Properties predicted by machine learning for real and hypothetical materials (not calculations).

Calculations on MgZnScBS5 (P3m1) with ML-HSE06 hybrid DFT yield a predicted band gap of 1.68 eV.

With ML-r2SCAN meta-GGA, we obtain for monoclinic Sr₂ZrF₈ (C2/m, monoclinic) a mean electron effective mass of 11.3 electron masses.

Calculations on triclinic Th₇ZrGe₆Au₂ (P1̄, triclinic) with ML-r2SCAN+rVV10 yield a bulk modulus of 104 GPa.

With ML-HSE06 hybrid DFT, we obtain for orthorhombic Bi₂Mg₁₀Te₇ (Imm2, orthorhombic) a predicted band gap of 2.01 eV.

Calculations on amorphous Ag70C30 oxynitride with 60% N with ML-r2SCAN+rVV10 (remark: a learned potential made the glass) yield a Young's modulus of 50.9 GPa.

Calculations on orthorhombic YInSiO₄ (Pnma, orthorhombic) with ML-HSE06 hybrid DFT yield a predicted band gap of 2.90 eV.

With ML-PBEsol+U, we obtain for triclinic Tb₂Pt₂O₇ (P1̄, triclinic) (remark: without LO-TO splitting) a highest zone-center phonon frequency of 700 cm⁻¹.

Calculations on tetragonal Ba₁₅Sr₅Sb₃As₉F₄ (I4/mcm, tetragonal) with ML-r2SCAN and r2SCAN+rVV10 yield an electronic permittivity of 7.70.